Pm-3m ZrRu(100) on Cmce BaSiN2(010) by ML-r²SCAN+rVV10 (remark: this method failed a lab check) -> interface separation energy 0.98 J/m²
Ba₂ZrS₄ (001) grown on CdTe (110) by ML-r²SCAN+rVV10 (remark: this method failed a lab check) -> interface separation energy 0.35 J/m²
PtCoO₂ (01-12) grown on BeSe (110) by ML-r²SCAN+rVV10 (remark: this method failed a lab check) -> interface separation energy 0.86 J/m²
CuAl₂ (110) grown on Cu₃NbSe₄ (110) by ML-r²SCAN+rVV10 (remark: this method failed a lab check) -> interface separation energy 1.06 J/m²
In (101) grown on Mg₃NF₃ (100) by ML-r²SCAN+rVV10 (remark: this method failed a lab check) -> interface separation energy 0.62 J/m²
Cu₁₅Si₄ (100) grown on PdP₂O₆ (210) by ML-r²SCAN+rVV10 (remark: this method failed a lab check) -> interface separation energy 1.57 J/m²
NbP (001) grown on cubic C (111) by ML-r²SCAN+rVV10 (remark: this method failed a lab check) -> interface separation energy 5.86 J/m²
hexagonal MoS₂ (0001) grown on Si (100) by ML-r²SCAN+rVV10 (remark: this method failed a lab check) -> interface separation energy 0.56 J/m²
hexagonal BN (0001) grown on AgScSe₂ (10-10) by ML-r²SCAN+rVV10 (remark: this method failed a lab check) -> interface separation energy 0.25 J/m²
hexagonal ZnS (0001)A [4H polytype] grown on SrTiO₃ (110) by ML-r²SCAN+rVV10 (remark: this method failed a lab check) -> interface separation energy 1.11 J/m²
P-3m1 CaMg2Bi2(0001) on Fd-3m Ge(100) by ML-r²SCAN+rVV10 (remark: this method failed a lab check) -> interface separation energy 1.07 J/m²
P-4m2 AlGaAs2(112) [zincblende (110)] on Cmce P(010) by ML-r²SCAN+rVV10 (remark: this method failed a lab check) -> interface separation energy 0.29 J/m²